At the ML-DFT-r2SCAN level, a dilute Zr solute in Fe (Im-3m) shows an impurity solution energy relative to its pure element of 0.72 eV.

According to ML-DFT-r2SCAN, Gd2OS2 (P21/c) has a static εr of 17.8.